Predictions of a model fitted to DFT (not first-principles results).

- La0.71Nb0.29O1.79 glass: ML-r2SCAN (remark: a learned potential made the glass) dielectric constant κ (static) 24.5
- amorphous 59.3SiO2–34.9MgO–5.8Al2O3 (mol%): ML-r2SCAN (remark: a learned potential made the glass) dielectric constant κ (static) 6.22
- Ta0.69Ga0.31O2.19 glass: ML-r2SCAN (remark: a learned potential made the glass) dielectric constant κ (static) 14.9
- N0.53Si0.47 glass (mass density 2.725 g cm⁻³): ML-r2SCAN (remark: a learned potential made the glass) dielectric constant κ (static) 8.8
- Al17Si83 glass (mass density 2.375 g cm⁻³): ML-r2SCAN (remark: a learned potential made the glass) dielectric constant κ (static) 17.4
- Si0.73Al0.18Hf0.09OxNy glass (N/(N+O) = 0.28): ML-r2SCAN (remark: a learned potential made the glass) dielectric constant κ (static) 6.79
- amorphous Si62B22Mg16 oxynitride with 15% N: ML-r2SCAN (remark: a learned potential made the glass) dielectric constant κ (static) 5.20
- Si–C–H glass (26 at.% Si, 54 at.% C and 20 at.% H, mass density 1.862 g cm⁻³): ML-r2SCAN (remark: a learned potential made the glass) dielectric constant κ (static) 8.3